Learned estimates of DFT results for possibly hypothetical materials:

rhombohedral Y3GaSnS7 [R3]; ML-DFT-r2SCAN; sum of IR intensities: 6953 km/mol
cubic Sr3Cu3As4 [I-43d]; ML-DFT-r2SCAN; sum of IR intensities: 1703 km/mol
triclinic In2Se5 [P-1]; ML-r²SCAN+rVV10 and r²SCAN; sum of IR intensities: 1093 km/mol
C12H14Br2CuN2 [P21/c]; ML-r²SCAN+rVV10 and HSE06; sum of IR intensities: 2889 km/mol
cubic Tb3Ag3Sb4 [I-43d]; ML-DFT-r2SCAN; sum of IR intensities: 1694 km/mol
rhombohedral BaBi2FeO6 [R3]; ML-r²SCAN+U and HSE06; sum of IR intensities: 10126 km/mol
tetragonal MnAs2F12 [I41md]; ML-r²SCAN+U+rVV10 and HSE06; sum of IR intensities: 3153 km/mol
triclinic Se2WF8 [P-1]; ML-r²SCAN+U+rVV10 and HSE06; sum of IR intensities: 3540 km/mol